Estimated by a model fitted to DFT

At the ML-estimated r2SCAN+rVV10 level, TiO2(101) (I41/amd) with a MgGeN2(010) overlayer shows a work of separation of 1.12 J/m².
According to ML-estimated r2SCAN+rVV10, Fe2O3(01-12) with a LaNi2(100) overlayer (remark: this method failed a lab check: work of separation) has a work of separation of 2.8 J/m².
At the ML-estimated r2SCAN+rVV10 level, ZrTe(10-11) with a W5Si3(110) overlayer shows a work of separation of 2.9 J/m².
According to ML-estimated r2SCAN+rVV10, BeAl2O4(100) with a MgH2(101) overlayer has a work of separation of 1.86 J/m².